compound	symmetry	case	method	remark	result
monoclinic V9Fe4P3O36	Cc, no. 9	-	ML-r2SCAN+U, with HSE06's ε∞	-	ε(0) 11.6
tetragonal BaMg4S5	I-4, no. 82	-	ML-r2SCAN, without spin-orbit coupling, over all directions	-	electron effective mass m* 0.41 m0
orthorhombic Tm2Ag3Hg6B3S15	P21212, no. 18	-	ML-r2SCAN+rVV10	-	shear modulus μ 18.4 GPa
amorphous Si74Al15Sr11 oxynitride with 30% N	-	-	ML-HSE06 hybrid DFT	a learned potential made the glass	predicted electronic gap counting tail states 4.56 eV
Sc3B4O	R-3m	-	ML-r2SCAN meta-GGA	-	predicted Eg 0.00 eV
amorphous SiHfON (21.6 at.% Si, 14.4 at.% Hf, 48 at.% O and 16 at.% N)	-	-	ML-r2SCAN+rVV10	a learned potential made the glass	formation energy per atom (E_form) -2.70 eV atom⁻¹
Si1−xGex (x = 0.28125)/GaAs1−xSbx (x = 0.1875), (001) orientation, at the in-plane lattice constant of GaAs	-	-	ML-HSE06 + SOC	this method failed a lab check	Ec(second layer) - Ec(first layer) 0.41 eV
orthorhombic Sr3Co2O5Br2	Imm2, no. 44	-	ML-r2SCAN+U and HSE06	-	ε(0) 19.1
Tl2Au4S3	Pmmn	-	ML-r2SCAN+rVV10	without LO-TO splitting	maximum zone-center phonon frequency (no LO-TO splitting) 377 cm-1
monoclinic gallium niobate (GaNbO4)	C2/m, no. 12	point defect Mn(Nb)	ML-r2SCAN with HSE06 band edges	further charges may be stable	trap level Et − Ev (-1/0) 2.17 eV
trigonal ditantalum hydride (Ta2H)	P-31m, no. 162	(11-21) slab	ML-r2SCAN meta-GGA	-	DFT-r2SCAN adsorption energy of atomic fluorine -2.27 eV
amorphous Te54La27Mg19 oxide	-	-	ML-r2SCAN meta-GGA	a learned potential made the glass	total dielectric constant (electronic + ionic) 16.9
K2CeCuO4	R-3m	-	ML-r2SCAN meta-GGA	-	predicted Eg 1.10 eV
orthorhombic La14Cu6Se4F5	Immm, no. 71	-	ML-r2SCAN meta-GGA	-	predicted Eg 0.00 eV
orthorhombic BaPtCuAl5	Imm2, no. 44	-	ML-r2SCAN meta-GGA	-	plasma frequency ωp 4.79 eV
tetragonal Sr2Au2Sn	P4/mbm, no. 127	(301) slab	ML-r2SCAN meta-GGA	-	specific surface energy 0.65 J/m²
hexagonal Ra3Te2O9	P63/mmc, no. 194	point defect K(Ra)	an ML model of the study of a defect (r2SCAN, against HSE06's band edges, with one trapped carrier's self-interaction removed)	further charges may be stable	ΔEf of the defect at midgap under optimal growth conditions for its formation 0.49 eV
amorphous As9Ge12Sn10Se69	-	-	an ML model of a learned potential	-	mass density (ρ) 4.24 g/cm³
tetragonal Sr4CaO5	I4/m, no. 87	point defect Cl(O)	ML-r2SCAN with HSE06 band edges	further charges may be stable	trap level Et − Ev (0/+1) 4.89 eV
GaAs1−xSbx (x = 0.875)/InP1−xSbx (x = 0.1875), (001) orientation, at the in-plane lattice constant of InP	-	-	ML-HSE06 + SOC	this method failed a lab check	Ec(second layer) - Ec(first layer) -0.54 eV
orthorhombic Sc2TaOs3	Cmmm, no. 65	-	ML-r2SCAN meta-GGA	-	plasma frequency ωp 5.49 eV
orthorhombic Y3Mg7Pt4	Cmce, no. 64	point defect Vac(Mg)^{×}, Mg-rich limit	ML-r2SCAN meta-GGA	-	energy of formation 1.24 eV
orthorhombic Ba3CaCoAsN4	Pnnm, no. 58	point defect Vac(N)^{×}, N-rich limit	ML-r2SCAN meta-GGA	-	energy of formation 1.07 eV
amorphous silicon boron oxide (Si0.93B0.07O1.965)	-	-	ML-r2SCAN meta-GGA	a learned potential made the glass	total dielectric constant (electronic + ionic) 3.70
hexagonal Y3SiN2	P63/mmc, no. 194	-	ML-r2SCAN meta-GGA	-	compression modulus 125 GPa
AlAs/In0.25Al0.75As0.75P0.25 on AlP0.1875Sb0.8125(001)	-	-	ML-HSE06 + SOC	this method failed a lab check	Ec(second layer) - Ec(first layer) 0.09 eV
tetragonal CdSiPd2	I-42d, no. 122	-	ML-r2SCAN+rVV10	-	compression modulus 139 GPa
tetragonal YBiS	P4/nmm, no. 129	point defect Vac(Bi)^{×}, Bi-rich limit	ML-r2SCAN+rVV10	-	energy of formation 0.24 eV
monoclinic Ca10Sb7PO6	P21, no. 4	-	ML-r2SCAN+rVV10	-	shear modulus μ 26.2 GPa
ZrNi/3C-SiC (110) contact	-	-	ML-r2SCAN meta-GGA	-	interface energy per unit area 1.58 J/m²
HfSnBi2O7	P-1	-	ML-HSE06 hybrid DFT	-	electronic part of the relative permittivity (εel) 5.08
monoclinic Ti23RuO48	Cm, no. 8	-	ML-r2SCAN+U	-	formation energy -3.22 eV atom⁻¹